According to ML-r2SCAN, a cubic Mo₆InGe(221) slab in Pm-3 has a work function of 4.19 eV.

According to ML-r2SCAN+rVV10, K3TaTe4 in Pnma has a hole effective mass mh* of 1.26 m0.

At the ML-r2SCAN+rVV10 level, orthorhombic ordered Cs₀.₅K₀.₅AuSe in Amm2 shows a formation energy per atom of -0.82 eV per atom.

According to ML-r2SCAN, orthorhombic Nb₂Al₃Zn in Cmmm has a shear modulus of 89 GPa.

According to ML-RPBE, a cubic MnCoNiSn(110) slab in F-43m has an Ead of C using RPBE of 1.82 eV.

At the ML-r2SCAN+rVV10 level, trigonal KLaMnCl₆ in P-31c shows an electron effective mass m* of 29 m0.

According to ML-r2SCAN, a rhombohedral Y₂Be₃Cd₄Se₁₀(01-15) slab in R3 has a valence band maximum below the vacuum level of 5.93 eV.

According to ML-r2SCAN and r2SCAN+rVV10, tetragonal Sr₃SnTe₄ in P4/mmm has an ion-clamped dielectric constant of 10.3.